* Re<sub>2</sub>Hf<sub>2</sub>KCsN<sub>8</sub> (space group P-3, no. 147): ML-r2SCANh static permittivity 11.6
* Gd<sub>2</sub>FrF<sub>7</sub> (space group Cmmm, no. 65): ML-PBE0 static permittivity 9.1
* Ni<sub>15</sub>Na<sub>7</sub>K<sub>7</sub>Se<sub>2</sub>O<sub>35</sub> (space group C2, no. 5): ML-r2SCAN+U and HSE06 static permittivity 8.4
* IrSi7O16 (space group C2): ML-HSE06 hybrid DFT static permittivity 4.47
* BeBaGeO<sub>4</sub> (space group P2<sub>1</sub>/c, no. 14): ML-r2SCAN meta-GGA static permittivity 10.2
* ZnBi<sub>8</sub>Sr<sub>3</sub>O<sub>24</sub> (space group P-31m, no. 162): ML-HSE06 hybrid DFT static permittivity 12.3
* Gd6ZnRu2O15 (space group P1): ML-r2SCAN meta-GGA static permittivity 22.8
* NiTi<sub>2</sub>O<sub>10</sub>P<sub>2</sub> (space group P2<sub>1</sub>/c, no. 14): ML-r2SCAN+U and HSE06 static permittivity 11.0
* SrTa8O14 (space group Pbam): ML-PBE0 static permittivity 23.7
* CoZn<sub>2</sub>Ac<sub>4</sub>Ba<sub>2</sub>S<sub>11</sub> (space group I4/mcm, no. 140): ML-r2SCAN meta-GGA static permittivity 19.1
* Li<sub>2</sub>SiSnO<sub>5</sub> (space group C2/c, no. 15): ML-r2SCAN meta-GGA static permittivity 10.0
* FeMnP<sub>2</sub>O<sub>8</sub> (space group C2/m, no. 12): ML-r2SCAN meta-GGA static permittivity 12.5
* AgTmSe<sub>2</sub> (space group I4<sub>1</sub>md, no. 109): ML-r2SCAN meta-GGA static permittivity 20.6
* YEuF5 (space group P-1): ML-r2SCAN meta-GGA static permittivity 9.3
* LaKF<sub>4</sub> (space group I4<sub>1</sub>/a, no. 88): ML-r2SCAN meta-GGA static permittivity 8.9
* WMnPb<sub>2</sub>O<sub>6</sub> (space group Pnma, no. 62): ML-r2SCAN+U and HSE06 static permittivity 56.4
* Tl2HfF6 (space group P-3m1): ML-r2SCAN and r2SCAN+rVV10 static permittivity 21.3
* WSnO<sub>4</sub> (space group P2/c, no. 13): ML-r2SCAN+U and HSE06 static permittivity 30.1
* Ba15As9Ru2Pb6Br3O37 (space group P-1): ML-r2SCAN meta-GGA static permittivity 19.0
* RbKAuBi (space group Pbcm): ML-r2SCAN meta-GGA static permittivity 13.3
* Al<sub>4</sub>SrSb<sub>4</sub>Te<sub>13</sub> (space group P1, no. 1): ML-r2SCAN meta-GGA static permittivity 27.7
* Ca<sub>2</sub>SrGe<sub>9</sub>Te<sub>6</sub>Se<sub>6</sub> (space group P-3m1, no. 164): ML-r2SCAN and r2SCAN+rVV10 static permittivity 92
* BaMgNO<sub>4</sub>F (space group C2/c, no. 15): ML-r2SCAN meta-GGA static permittivity 8.4
* CdKSbBr<sub>6</sub> (space group P312, no. 149): ML-r2SCAN and r2SCAN+rVV10 static permittivity 9.3